Neural-network predictions for materials that may not exist:

## MgAl8HgAs8Se2 (Imm2), N on As's site
ML-r2SCAN+rVV10 with HSE06 band edges results
remark: further charges may be stable
(0/-1) defect level above the top of the valence band: 1.80 eV

## Ag₄Pb₄SeS₃F₄ (P2₁/c), F-site vacancy
ML-HSE06 results
remark: further charges may be stable
(0/-1) defect level above the top of the valence band: 1.78 eV

## Cu₂CdSiSe₂S₂ (C2), S-site N
ML-HSE06 results
remark: further charges may be stable
(0/-1) defect level above the top of the valence band: 0.50 eV

## BaNbSbO₆ (P3̄1c), Nb-site Ti
ML-HSE06 results
remark: further charges may be stable
(0/-1) defect level above the top of the valence band: 1.25 eV

## NaAsTe (R3̄), Te on the As site
ML-r2SCAN+rVV10 with HSE06 band edges results
remark: further charges may be stable
(0/-1) defect level above the top of the valence band: 1.00 eV

## CaAl₂O(BO₃)₂ (R3̄c), B-site Be
ML-r2SCAN with HSE06 band edges results
remark: further charges may be stable
(0/-1) defect level above the top of the valence band: 2.09 eV

## CaGe₂O₅ (Pbam), Ca-site Li
ML-r2SCAN with HSE06 band edges results
remark: further charges may be stable
(0/-1) defect level above the top of the valence band: 1.65 eV

## AgAuF4 (Immm), Si on Ag's site
ML-r2SCAN with HSE06 band edges results
remark: further charges may be stable
(0/-1) defect level above the top of the valence band: 2.51 eV

## KPt₂S₃ (R3̄m), Pt-site vacancy
ML-r2SCAN with HSE06 band edges results
remark: further charges may be stable
(0/-1) defect level above the top of the valence band: 1.04 eV

## melilite-type Ba₂ZnGe₂O₇, Zn-site Li
ML-DD-RSH-CAM results
remark: further charges may be stable
(0/-1) defect level above the top of the valence band: 2.61 eV

## TlCuTe (I4/mmm), Te-site N
ML-DD-RSH-CAM results
remark: further charges may be stable
(0/-1) defect level above the top of the valence band: 0.10 eV

## barium digermanate (BaGe₂O₅) (Cmce), Ge-site Ru
ML-r2SCAN with HSE06 band edges results
remark: further charges may be stable
(0/-1) defect level above the top of the valence band: 3.31 eV